Estimates for ideal, clean interfaces

When a film of rhombohedral Sr3V2O8(0001) on cubic CdO(100) is calculated with ML-r2SCAN+rVV10, the separation work is 0.67 J/m^2.